None of the values below was calculated or measured; each is a machine-learned estimate of what the named method would yield. Some random noise has been added.

If you need the segregation energy (negative when the best interface site is more stable than a site inside the semiconductor) for one Ga atom in place of a host Si atom at the boundary between Si(111) and a film of ZrPt3 (remark: an idealized interface), ML-predicted r2SCAN gives -0.9 eV.
In this work, the interfacial work of separation for the Cu(111)-on-X1 oxyorthosilicate-type La2SiO5(100) interface carrying B at 4.8 atoms per nm² (remark: this method failed a lab check: a work of adhesion's change between two substrates) at the ML-predicted r2SCAN+rVV10 level is about 1.5 J/m².
What does ML-predicted HSE06 give for the pair binding energy (energy of the isolated neutral defects minus that of the neutral pair) of a single Hf interstitial paired with one Zr atom in place of a host Ga atom at nearest-neighbour distance in wurtzite GaN? about -0.19 eV.
The value we adopt for the ML-predicted HSE06 neutral-pair binding energy (positive when the pair is more stable than its separate neutral parts) of a single Sb atom replacing O directly beside a single B interstitial in Ga2O3 (C2/m) is about 0.7 eV.
Next is interstitial Fe placed at the TiPt3 (relaxed from COD 1539263)-on-Si(001) interface (remark: an idealized interface), where ML-predicted r2SCAN puts the segregation energy at -1.1 eV.
We report the ML-predicted r2SCAN+rVV10 film-substrate work of separation (including relaxation, with the impurity remaining on the surface where it is more stable) for a layer of Ni(111) on a substrate of rock salt-type TaN(001) with F at a dose of 1.2e15 cm^-2 sandwiched between them (remark: this method has passed no lab check, and failed one on pairs that react) as 1.0 J/m2.
We consider polar orthorhombic hafnia-type HfO2(110) coated with Ir(111), with 8.2 F atoms per square nanometre at the boundary (remark: not checked against measurements), for which the ML-predicted r2SCAN relaxed work of separation (cost per unit area of detaching the film, with the impurity on the more favourable face) is 1.4 J/m².
At the ML-predicted r2SCAN level, the energy of segregation (dopant at the optimal interface site minus dopant in the semiconductor) for an interface between Be and SiGe(001) containing C on the Si sublattice (remark: an idealized interface) is 0.0 eV.
The table lists the ML-predicted HSE06 neutral-pair binding energy (positive when the pair is more stable than its separate neutral parts) for the nearest-neighbour configuration of one O atom in an interstitial position and one La atom in place of a host Ge atom in SiGe, ordered as zinc blende (the real alloy is random) as about 1.7 eV.
In the case of interstitial C trapped by the vacancy-centred SnV cluster in Ge, the interstitial detachment energy (cost of moving the added interstitial far from the cluster, all species neutral) from ML-predicted HSE06 is about 4.06 eV.
The predicted best-site segregation energy for a substitutional Sb atom at the interface of SiGe(001) with an overlayer of Sr5Si3 (remark: an idealized interface), using ML-predicted r2SCAN, is -1.6 eV.
The segregation energy (dopant energy at the best interface site minus that inside the semiconductor) that ML-predicted r2SCAN assigns to substitutional Ge on the Si site at the LaZn/Si(001) interface (remark: an idealized interface) is -0.05 eV.
If you need the energy of segregation (dopant at the optimal interface site minus dopant in the semiconductor) for the AuSn/Si(001) interface with interstitial Al (remark: an idealized interface), ML-predicted r2SCAN gives about -2.1 eV.
We report the ML-predicted r2SCAN interfacial segregation energy (energy at the preferred interface site, taking the semiconductor interior as zero) for an extra Mn atom between lattice sites at the SiGe(110) face beneath a layer of VNi2Ga (remark: an idealized interface) as -2.3 eV.
For a system consisting of an extra Zr atom between lattice sites at the interface of amorphous SnO2 on Si(001) (remark: an idealized interface; a learned potential made the glass), the ML-predicted r2SCAN bulk-to-interface transfer energy (dopant energy at the best interface site minus that in the semiconductor) is -4.6 eV.
At the ML-predicted HSE06 level, the defect binding energy (pair and separate parts all uncharged, positive means bound) for a pair of adjacent defects in rutile TiO2 comprising Nb at a site normally held by Ti and a single O vacancy is -0.5 eV.
Property: neutral binding energy (referenced to the two isolated neutral defects, positive if pairing is favoured); system: the product of the Ag_i defect falling into the Al vacancy in AlAs (F-43m); ML-predicted HSE06 value: 3.9 eV.
